Predictions of a model fitted to DFT for materials that may not exist.

* Ti15Mo15S38 in Imma: ML-r²SCAN ΔE<sub>f</sub> -1.2 eV per atom
* K<sub>4</sub>SbSe<sub>3</sub> in C2/m: ML-HSE predicted band gap E<sub>g</sub> 1.3 eV
* TlTeOBr4 in P-1: ML-r2SCAN+U+rVV10 effective mass (holes) 2.0 m0
* (3 1 1̄)-oriented monoclinic Fe₆MoRuPt₄Rh₆ surface in C2/m: ML-r2SCAN+rVV10 surface energy σ 2.6 J m⁻²
* amorphous Zr61Ti24Nb15 oxide: ML-r2SCAN+rVV10 (remark: a learned potential made the glass) density (d) 5.1 g cm⁻³
* amorphous silicon calcium oxynitride (Si<sub>0.88</sub>Ca<sub>0.12</sub>O<sub>0.529</sub>N<sub>0.901</sub>): ML-r2SCAN with HSE06's shift (remark: a learned potential made the glass; this method failed a lab check) predicted E<sub>g</sub> (Tauc) 4.9 eV
* MgMnRu<sub>2</sub> in P4/mmm, single Mg ↔ Mn site swap, charge: 0: ML-r²SCAN ΔE for site exchange of a nearby atom pair 0.3 eV
* MgCrF<sub>5</sub> in Immm: ML-r2SCAN+U bulk modulus B<sub>0</sub> 97 GPa